Estimated by a model fitted to DFT

Calculations on TiGa$_{3}$(001) on a LaMg$_{3}$(111) substrate with ML-r²SCAN+rVV10 yield a work of separation of 2.14 J/m².
With ML-r²SCAN+rVV10, we obtain for IrO$_{2}$(100) on a Li$_{3}$Sb(110) substrate (remark: this method failed a lab check: work of separation) a work of separation of 2.96 J/m².
With ML-r²SCAN+rVV10, we obtain for TiTe$_{2}$(0001) on a Pt$_{2}$Ge(10$\bar{1}$1) substrate a work of separation of 1.08 J/m².
With ML-r²SCAN+rVV10, we obtain for TaB(010) on a Ti$_{4}$O$_{5}$(101) substrate a work of separation of 4.43 J/m².
Calculations on P21212 Pd7Se4(010) on Pnna GeAsSe(001) with ML-r²SCAN+rVV10 (remark: this method failed a lab check: work of separation) yield a work of separation of 0.89 J/m².
With ML-r²SCAN+rVV10, we obtain for Cu(001) on top of PbWO$_{4}$(101) (remark: this method failed a lab check: a work of adhesion's change between two substrates) a work of separation of 0.72 J/m².
With ML-r²SCAN+rVV10, we obtain for Ca(111) on a ScGe(010) substrate a work of separation of 1.2 J/m².
Calculations on ScGe$_{2}$(021) on a KDyS$_{2}$(10$\bar{1}$4) substrate with ML-r²SCAN+rVV10 (remark: this method failed a lab check: work of separation) yield a work of separation of 0.78 J/m².
Calculations on R-3m Ti8C5(01-12) on P4/mmm BaNb7O9(001) with ML-r²SCAN+rVV10 yield a work of separation of 3.08 J/m².
With ML-r²SCAN+rVV10, we obtain for NaTmS$_{2}$(10$\bar{1}$4) on a BiOCl(001) substrate a work of separation of 0.54 J/m².
Calculations on P63/mmc Mo2GaC(0001) on Pnma MoO3(100) with ML-r²SCAN+rVV10 (remark: this method failed a lab check: work of separation) yield a work of separation of 2.45 J/m².
Calculations on W$_{5}$Si$_{3}$(110) on a CuAu$_{3}$(111) substrate with ML-r²SCAN+rVV10 yield a work of separation of 3.35 J/m².